Surrogate-model predictions

| Crystal | Method | Work of separation [J/m^2] |
|---|---|---|
| tetragonal Hf2Si(001)/δ-NbN(100) | ML-estimated r²SCAN+rVV10 | 3.17 |